Within ML-r²SCANh, AsMg2P3Si2 (C2) is found to have a static relative permittivity of 9.8.
amorphous Si84Ta16 oxynitride with 28% N was studied in an ML model of a learned potential, where its density (d) equals 3.42 g/cm³.
Within ML-r2SCAN meta-GGA, a (11-1) slab of Ag2HgS2SiTe2 (C2) is found to have a CH3 adsorption energy (r2SCAN) of 0.88 eV.
Within ML-r2SCAN meta-GGA, a (11-23) slab of Cu5O10Ru3Se6Ti (R3m) is found to have a work function Φ of 5.26 eV.
C7H4Ag3O5P (P1) was studied in ML-r²SCAN+rVV10, where its estimated energy gap equals 2.25 eV.
cubic barium fluoride (110)/tetragonal barium hydride chloride (101) was studied in ML-r²SCAN+rVV10 (remark: this method failed a lab check), where its work of interfacial separation equals 0.54 J m⁻².
Within ML-r²SCAN+rVV10, monolayer platinum disulfide/cobalt disilicide (110) is found to have an unrelaxed work of separation W_sep of 1.09 J m⁻².
Br4CoCu (P2/m) was studied in ML-r2SCAN meta-GGA, where its hole mass equals 2.04 m0.